Machine-learning estimates, not calculations

P6/mmm YSi2(10-10)/P21/m HfTe3(001) junction
functional: ML-predicted r2SCAN+rVV10
work of separation: 0.5 J m-2

I4/mmm Tb2O2Te(103)/P-4m2 InGaAs2(112) [zincblende (110)] junction
functional: ML-predicted r2SCAN+rVV10
work of separation: 0.7 J m-2

P42/mnm MoO2(101)/Pm-3m YZn(110) junction
functional: ML-predicted r2SCAN+rVV10
work of separation: 2.9 J m-2

P6/mmm SrPd5(10-10) on R-3m Bi2GeTe4(0001)
functional: ML-predicted r2SCAN+rVV10
remark: this method failed a lab check: work of separation
work of separation: 1.6 J m-2

Fd-3m LiGa(100)/P42/mnm MgH2(100) junction
functional: ML-predicted r2SCAN+rVV10
remark: this method failed a lab check: work of separation
work of separation: 0.8 J m-2

Pm-3m ErMg(111)/Fm-3m NbN(100) junction
functional: ML-predicted r2SCAN+rVV10
work of separation: 2.5 J m-2

interface between Ni(001) and MoN(10−11)
functional: ML-predicted r2SCAN+rVV10
remark: this method has passed no lab check, and failed one on pairs that react
work of separation: 3.8 J m-2

Pmmn TaNi3(010)/Pm-3m ScPt(110) junction
functional: ML-predicted r2SCAN+rVV10
work of separation: 3.9 J m-2

Cmcm CaAg(001)/Pm-3m ScAl3(110) junction
functional: ML-predicted r2SCAN+rVV10
work of separation: 1.9 J m-2

R3m NiS(11-20)/I4/mmm In(101) junction
functional: ML-predicted r2SCAN+rVV10
work of separation: 1.2 J m-2

interface between Os(0001) and PbF2(111)
functional: ML-predicted r2SCAN+rVV10
remark: this method failed a lab check: a work of adhesion's change between two substrates
work of separation: 1 J m-2

interface between Nb(110) and Sr-terminated SrZrO3(010)
functional: ML-predicted r2SCAN+rVV10
remark: this method failed a lab check: a work of adhesion's change between two substrates
work of separation: 1.3 J m-2

Pm-3m HoTl(100)/Im-3m Li(100) junction
functional: ML-predicted r2SCAN+rVV10
work of separation: 1.7 J m-2

P-3m1 CaZn2As2(10-11)/R-3m TlBiS2(10-11) junction
functional: ML-predicted r2SCAN+rVV10
work of separation: 0.7 J m-2

interface between Zn(0001) and TiO2-terminated SrTiO3(001)
functional: ML-predicted r2SCAN+rVV10
remark: this method failed a lab check: a work of adhesion's change between two substrates
work of separation: 0.7 J m-2

Im-3m Nb(110)/Imm2 Cu2GeTe3(101) junction
functional: ML-predicted r2SCAN+rVV10
work of separation: 2.7 J m-2

Fm-3m NdSe(100)/Pnma Sr2Ge(001) junction
functional: ML-predicted r2SCAN+rVV10
remark: this method failed a lab check: work of separation
work of separation: 0.8 J m-2

Im-3m Mo(100)/Fm-3m HgPo(100) junction
functional: ML-predicted r2SCAN+rVV10
work of separation: 3.1 J m-2

C2/m Al2O3(100) on I4mm BaSrTi2O6(110) [perovskite (100)]
functional: ML-predicted r2SCAN+rVV10
work of separation: 1.9 J m-2

Fm-3m ScAs(100) on P63/mmc Ta2AlC(0001)
functional: ML-predicted r2SCAN+rVV10
work of separation: 3.2 J m-2

P63/mmc Re(10-10)/P6/mmm NbAu2(10-11) junction
functional: ML-predicted r2SCAN+rVV10
work of separation: 4.2 J m-2

P4/mbm Mo3B2(201)/R3m GeTe(11-20) junction
functional: ML-predicted r2SCAN+rVV10
remark: this method failed a lab check: work of separation
work of separation: 2.3 J m-2

P63/mmc Dy(0001) on 6H SiC(10-10)
functional: ML-predicted r2SCAN+rVV10
remark: this method failed a lab check: work of separation
work of separation: 4.1 J m-2

I41/amd HfSiO4(100) on P63/mmc InGaO3(0001)
functional: ML-predicted r2SCAN+rVV10
work of separation: 1.2 J m-2

P4/mmm TiAl(101)/C2/c SnNb2O6(100) junction
functional: ML-predicted r2SCAN+rVV10
remark: this method failed a lab check: work of separation
work of separation: 1 J m-2

Fm-3m Al(100)/R-3m CuRhO2(01-12) junction
functional: ML-predicted r2SCAN+rVV10
remark: this method failed a lab check: work of separation
work of separation: 2.8 J m-2

P63/mmc Be(0001)/P-3m1 Nd2O3(0001) junction
functional: ML-predicted r2SCAN+rVV10
remark: this method failed a lab check: work of separation
work of separation: 1.4 J m-2

I-42d CaGeN2(001) on I-4 ZnAl2Se4(100)
functional: ML-predicted r2SCAN+rVV10
work of separation: 1.5 J m-2

Cmcm CrB(010) on Pnma Li3PO4(100)
functional: ML-predicted r2SCAN+rVV10
remark: this method failed a lab check: work of separation
work of separation: 0.9 J m-2

R-3m MgCN2(01-12)/R-3m TlErS2(0001) junction
functional: ML-predicted r2SCAN+rVV10
work of separation: 0.2 J m-2

Fm-3m Ag(111)/R-3 ScCl3(0001) junction
functional: ML-predicted r2SCAN+rVV10
remark: this method failed a lab check: work of separation
work of separation: 0.3 J m-2

Fm-3m Co(111)/Fd-3m PrMg2(110) junction
functional: ML-predicted r2SCAN+rVV10
work of separation: 3.1 J m-2